Surrogate-model predictions for real and hypothetical materials (not calculations).

With ML-r²SCAN, we obtain for the (100) surface plane of SiNH4F (space group No. 61) an ionization potential of 6.10 eV.
Calculations on the (001) surface plane of TaTiCsO5 (space group No. 62) with ML-r²SCAN yield an ionization potential of 5.31 eV.
Calculations on the (001) surface plane of Al6Sc4HfO17 (space group No. 8) with ML-r²SCAN+rVV10 yield an ionization potential of 6.96 eV.
Calculations on the (10-12) surface of CsCO2 (space group P3121) with ML-r²SCAN yield an ionization potential of 4.51 eV.
Calculations on the (111) surface plane of caesium hexachlorogermanate (space group No. 225) with ML-r²SCAN+rVV10 yield an ionization potential of 6.85 eV.
With ML-r²SCAN+U+rVV10, we obtain for the (110) surface of Ni4O(OH)4F2 (space group P4/mbm) an ionization potential of 5.47 eV.
Calculations on the (001) surface plane of Al6YbKSe6S7 (space group No. 125) with ML-r²SCAN+rVV10 yield an ionization potential of 3.95 eV.
Calculations on the (100) surface plane of V3La2K3O12 (space group No. 230) with ML-r²SCAN yield an ionization potential of 5.11 eV.
With ML-r²SCAN+U, we obtain for the (001) surface plane of VZnCuO4 (space group No. 6) an ionization potential of 5.88 eV.
With ML-GGA-PBEsol, we obtain for the (001) surface plane of TlNaTe (space group No. 62) an ionization potential of 4.04 eV.
With ML-r²SCAN+rVV10, we obtain for the (10-14) surface plane of sodium metathioantimonite (space group No. 166) an ionization potential of 4.52 eV.
Calculations on the (114) surface of Tl15Bi2Br6Cl15 (space group P4/mmm) with ML-r²SCAN+rVV10 yield an ionization potential of 6.01 eV.
Calculations on the (001) surface plane of CH3CeO7S (space group No. 78) with ML-r²SCAN+U yield an ionization potential of 5.38 eV.
Calculations on the (11-20) surface of Ni3BeS4 (space group R3m) with ML-r²SCAN+rVV10 yield an ionization potential of 5.59 eV.
With ML-r²SCAN, we obtain for the (231) surface plane of AlMnNaO4 (space group No. 59) an ionization potential of 5.15 eV.
Calculations on the (0001) surface plane of Mn4Sb2O9 (space group No. 158) with ML-r²SCAN+U+rVV10 yield an ionization potential of 4.60 eV.
With ML-r²SCAN, we obtain for the (110) surface of InGaO3 (space group C2/c) an ionization potential of 6.87 eV.
Calculations on the (111) surface plane of Pt2LaLiO4 (space group No. 131) with ML-r²SCAN yield an ionization potential of 4.26 eV.
Calculations on the (111) surface plane of SnTl2O3 (space group No. 63) with ML-r²SCAN yield an ionization potential of 5.10 eV.
Calculations on the (001) surface plane of güggenite (MgCu2O3) with ML-r²SCAN+rVV10 yield an ionization potential of 3.77 eV.
Calculations on the (100) surface plane of Nb4Sn3RaO12F4 (space group No. 2) with ML-r²SCAN+rVV10 yield an ionization potential of 6.15 eV.
Calculations on the (110) surface plane of C18H7F5 (space group No. 15) with ML-r²SCAN+rVV10 yield an ionization potential of 5.78 eV.
Calculations on the (100) surface of Sr2LaInO5 (space group P21/c) with ML-r²SCAN yield an ionization potential of 5.16 eV.
With ML-r²SCAN, we obtain for the (001) surface plane of ScRb5O4 (space group No. 59) an ionization potential of 1.83 eV.
With ML-r²SCAN+rVV10, we obtain for the (101) surface of Fr2PdH4 (space group P42/mnm) an ionization potential of 4.07 eV.
Calculations on the (100) surface plane of Ag2SiTeS2 (space group No. 44) with ML-r²SCAN+rVV10 yield an ionization potential of 5.51 eV.
Calculations on the (10-1) surface of Ta4NbZn4N11 (space group P21/c) with ML-r²SCAN yield an ionization potential of 5.11 eV.
Calculations on the (11-20) surface of Ca3Sr3As2N2 (space group P63/mmc) with ML-r²SCAN+rVV10 yield an ionization potential of 2.18 eV.
With ML-r²SCAN+rVV10, we obtain for the (010) surface plane of NbBa3Sb3O (space group No. 62) an ionization potential of 3.44 eV.
Calculations on the (0001) surface of BiBaIO6 (space group P312) with ML-r²SCAN yield an ionization potential of 4.35 eV.
With ML-r²SCAN, we obtain for the (10-10) surface plane of hexagonal perovskite MgBa3Sb2O9 an ionization potential of 4.53 eV.
With ML-r²SCAN, we obtain for the (010) surface plane of MoCrLaFeO6 (space group No. 7) an ionization potential of 4.22 eV.